Estimates for ideal, clean interfaces

Q: What does ML-estimated r2SCAN+rVV10 give for the tetragonal TiAlN2(001) [rock salt (100)]/hexagonal AgCoO2(10-10) interface (remark: this method failed a lab check: work of separation)?
A: The work of separation is 2.43 J/m².